Machine-learning estimates for materials that may not exist (not first-principles results).

According to ML-r²SCAN+rVV10, I4/mmm In(001) on P6/mmm LaZn5(0001), fit 2 (remark: this method failed a lab check) has a work of interfacial separation of 1.78 J/m^2.